Surrogate-model predictions for materials that may not exist

formula  symmetry  functional  electron effective mass [m0]
MgSn2PbS2O11  Cm  ML-r²SCAN  1.18